A fitted model's guesses for known or invented materials (not first-principles results).

CuIn2Ta(105) [P4/mmm] was studied in ML-r2SCAN, where its surface energy per unit area equals 1.10 J m⁻².

Within ML-r2SCAN, IrO8Sc2Y [P2/m] is found to have an elastic shear modulus of 74 GPa.

Ra2PtO4 [Pbca] was studied in ML-r2SCAN, where its formation energy from the elements equals -1.92 eV/atom.

Pbca ZnAs(010) on R-3m KErTe2(10-14) was studied in ML-r²SCAN+rVV10 with HSE06 band edges (remark: 4f levels left out), where its ΔEv (ZnAs relative to KErTe2) equals 0.37 eV.